Predictions of a model fitted to DFT for known or invented materials (not calculations)

Calculations on the (211) TaSn surface [Pnma, No. 62] with ML-r2SCAN yield a γ_surf of 0.9 J/m².
Calculations on the (100) surface of Sr3Bi3Te3Pt4 [P4/mmm] with ML-r2SCAN yield a γ_surf of 0.5 J/m².
Calculations on the (310) ZrTi₄O₅ surface [I4/m, No. 87] with ML-r2SCAN yield a γ_surf of 1.2 J/m².
Calculations on the (110) Rh₂TaIn surface [I4/mmm, No. 139] with ML-r2SCAN yield a γ_surf of 2.1 J/m².
With ML-r2SCAN, we obtain for the (010) surface of SrTe3O8 [C2/c] a γ_surf of 0.6 J/m².
Calculations on the (111) surface of Nb11O14(AsO4)9 [P-4] with ML-r2SCAN yield a γ_surf of 1.0 J/m².
With ML-r2SCAN+rVV10, we obtain for the (100) surface of CsLiHfS3 [Cmcm] a γ_surf of 0.5 J/m².
With ML-r2SCAN, we obtain for the (101) ZnAlF₅·2H₂O surface [Imma, No. 74] a γ_surf of 0.5 J/m².